A fitted model's guesses (not simulated directly).

a-Te41Si32Se27; ML-r²SCAN+rVV10 (remark: a learned potential made the glass); modulus of elasticity in tension 14.5 GPa
Rb3V2Cl9 [P63/mmc], at a temperature of 300 K; ML-r²SCAN+U+rVV10; isotope-pure lattice thermal conductivity (LTC) 0.53 W/(m·K)
HfZrCN [I41md]; ML-DFT-r2SCAN; formation energy per atom -1.57 eV atom⁻¹
P-3m1 Co2AlSi2(0001) on I-42d CuGaSe2(110); ML-r²SCAN+rVV10 with HSE06 band edges (remark: this method failed a lab check); n-type SBH 0.38 eV
Y4ScGa5 [P4/mmm]; ML-DFT-r2SCAN; formation energy per atom -0.63 eV atom⁻¹
Pr5Sn3 [P63/mcm], (0001) facet; ML-DFT-r2SCAN; electron work function 2.45 eV
crystalline HfAl gate on ZrO2; ML-DFT-r2SCAN (remark: a learned potential made the glass; this method failed a lab check); WF_eff 3.66 eV
BaCa2Y6O12 [P-6], barium self-interstitial (Ba_i), under the most favorable growth conditions for the defect; ML-r²SCAN with HSE06 band edges (remark: further charges may be stable); formation energy (E_F = E_g/2) 2.81 eV